Estimates for ideal, clean interfaces

Crystal  Functional  Work of separation W_sep [J/m²]
Pnnm CrB4(001) on Fm-3m Pd(111)  ML-predicted r2SCAN+rVV10  4.49